Estimates for ideal, clean interfaces

ML-r²SCAN+rVV10 gives Im-3m W(110) on I4/mmm Na2HgO2(110) (remark: this method failed a lab check: work of separation) a work of separation of 2.82 J/m².
ML-r²SCAN+rVV10 gives a cubic Co2MnGa (110)/cubic Pd3Sn (111) junction a work of separation of 3.42 J/m².
ML-r²SCAN+rVV10 gives a tetragonal MoSi2 (001)/rhombohedral Bi2Te3 (0001) junction (remark: this method failed a lab check: work of separation) a work of separation of 0.65 J/m².
ML-r²SCAN+rVV10 gives I4/mmm In(101) on Pmn21 AgCu2PS4(110) (remark: this method failed a lab check: work of separation) a work of separation of 0.51 J/m².
ML-r²SCAN+rVV10 predicts that a rhombohedral PdCoO2 (01-15)/cubic Nb3Al2C (100) junction has a work of separation of 3.95 J/m².
ML-r²SCAN+rVV10 gives I-42d CdSnP2(100) on Amm2 BaTiO3(010) a work of separation of 0.64 J/m².
ML-r²SCAN+rVV10 predicts that C2/c Ta6S(001) on Pm-3m Sc3InN(110) has a work of separation of 3.29 J/m².
ML-r²SCAN+rVV10 gives a cubic LaPd3 (111)/hexagonal TaB2 (0001) junction a work of separation of 3.71 J/m².